Surrogate-model predictions

{"formula": "monoclinic HfO2", "case": "Na_Hf-Se_O complex", "xc": "ML-estimated HSE06", "binding energy for Na_Hf(-1) + Se_O(+4) → Na_Hf–Se_O(+3) [eV]": 4.62}